| Formula | Theory | Remark | n-type barrier height [eV] |
|---|---|---|---|
| Lu5Si3/Si (001), with Ir segregation | ML-r2SCAN with HSE06 band edges | this method failed a lab check | 0.20 |